Machine-learning estimates, not calculations

estimated r2SCAN+rVV10 gives YGa2(0001) grown on CuGaS2(110) (remark: this method failed a lab check: work of separation) a separation work of 2.31 J m⁻².

estimated r2SCAN+rVV10 gives Zr2InN(0001) grown on Fe3Si(100) a separation work of 4.24 J m⁻².

estimated r2SCAN+rVV10 gives SiTe2(0001) grown on Dy(0001) a separation work of 2.4 J m⁻².

estimated r2SCAN+rVV10 gives P3121 IrGe4(10-11) on Pm-3m AuZn(100) a separation work of 2.09 J m⁻².

estimated r2SCAN+rVV10 gives Hf5Si3(10-10) grown on TiAl3(001) a separation work of 3.86 J m⁻².

estimated r2SCAN+rVV10 predicts that I4/mcm CuAl2(211) on Fm-3m ScSb(100) has a separation work of 1.32 J m⁻².

estimated r2SCAN+rVV10 gives Pnnm Pd2B(110) on R-3m LiPb(11-20) a separation work of 1.84 J m⁻².

estimated r2SCAN+rVV10 predicts that P2/c Lu2WO6(001) on P43212 ZnP2(001) has a separation work of 1.16 J m⁻².

estimated r2SCAN+rVV10 gives Pm-3m YbPd(111) on P63/mmc Ho(0001) a separation work of 2.88 J m⁻².

estimated r2SCAN+rVV10 predicts that MoO3(100) grown on CaGeN2(001) has a separation work of 2.28 J m⁻².

estimated r2SCAN+rVV10 predicts that Pd4S(110) grown on MnPt(001) has a separation work of 3.79 J m⁻².

estimated r2SCAN+rVV10 gives FeSi-type CoSi(110) covered by Na(110) (remark: this method has passed no lab check, and failed one on pairs that react) an ideal work of separation (W_sep) of 1.5 J m⁻².

estimated r2SCAN+rVV10 gives Cmcm YGe3(001) on Cmcm LaRh(010) a separation work of 1.79 J m⁻².

estimated r2SCAN+rVV10 gives Fm-3m Ir(100) on Pm-3m LaAlO3(100) (remark: this method failed a lab check: work of separation) a separation work of 2.16 J m⁻².

estimated r2SCAN+rVV10 predicts that Fm-3m Co2MnSn(111) on Pnma GeSe(001) (remark: this method failed a lab check: work of separation) has a separation work of 2.38 J m⁻².

estimated r2SCAN+rVV10 predicts that CaMg2Bi2(0001) grown on MoO3(100) has a separation work of 1.18 J m⁻².

estimated r2SCAN+rVV10 predicts that LaPd3(100) grown on YSe(100) has a separation work of 2.57 J m⁻².

estimated r2SCAN+rVV10 predicts that Li(111) grown on hexagonal BN(0001) (remark: this method failed a lab check: work of separation) has a separation work of 0.26 J m⁻².

estimated r2SCAN+rVV10 gives Cu2SnTe3(101) grown on Rb2PbCl6(111) (remark: this method failed a lab check: work of separation) a separation work of 0.99 J m⁻².

estimated r2SCAN+rVV10 predicts that Sr(0001) grown on NdCuS2(001) (remark: this method failed a lab check: work of separation) has a separation work of 1.34 J m⁻².

estimated r2SCAN+rVV10 predicts that TaN(10-11) [P-6m2] grown on SiSe2(100) (remark: this method failed a lab check: work of separation) has a separation work of 2.25 J m⁻².

estimated r2SCAN+rVV10 gives Hf5Al3N(10-10) grown on NbGe2(10-10) a separation work of 2.92 J m⁻².

estimated r2SCAN+rVV10 gives BaZnF4(110) grown on BaMg2Sb2(10-11) a separation work of 0.87 J m⁻².

estimated r2SCAN+rVV10 predicts that Ir(110) grown on FeAl3Si2(001) has a separation work of 5.67 J m⁻².

estimated r2SCAN+rVV10 predicts that MnPt(001) grown on Pd13Te3(100) has a separation work of 3.47 J m⁻².

estimated r2SCAN+rVV10 predicts that Pd4S(110) grown on PtSi(011) has a separation work of 3.7 J m⁻².

estimated r2SCAN+rVV10 predicts that Ti3InN(100) grown on BaCu2Se2(100) (remark: this method failed a lab check: work of separation) has a separation work of 2.4 J m⁻².

estimated r2SCAN+rVV10 gives P63/mmc Dy(10-10) on Pm-3m HoHg(100) a separation work of 2.41 J m⁻².

estimated r2SCAN+rVV10 predicts that Co2MnGa(100) grown on MoN(10-10) has a separation work of 4.31 J m⁻².

estimated r2SCAN+rVV10 gives F-43m LiAlGe(110) on Pnma AlO2H(100) a separation work of 0.82 J m⁻².

estimated r2SCAN+rVV10 gives Zr5Ge3(10-10) grown on RbAu(110) (remark: this method failed a lab check: work of separation) a separation work of 1.58 J m⁻².

estimated r2SCAN+rVV10 predicts that Pm-3m NdCd(110) on P4/mcc TaTe4(100) has a separation work of 1.43 J m⁻².